Surrogate-model predictions

formula  symmetry  system  theory  result
bixbyite In2O3  Ia-3  Se_O–La_In complex  ML-predicted HSE06  binding energy (positive if they attract) (La_In(0) + Se_O(+6) → La_In–Se_O(+6)) 0.32 eV
GaN  -  Te_N–Na_Ga complex  ML-estimated HSE06  binding energy (positive if they attract) (Na_Ga(-2) + Te_N(+1) → Na_Ga–Te_N(-1)) 1.5 eV
α-quartz SiO2  P3221  complex formed by a vanadium interstitial and Si on the O site  ML-estimated HSE06  binding energy (positive if they attract) (Si_O(+2) + vanadium_i(+2) → Si_O–vanadium_i(+4)) -0.92 eV
Si  -  Ca_Si–Al_Si complex  ML-estimated HSE06  binding energy (positive if they attract) (between neutral defects) 1.38 eV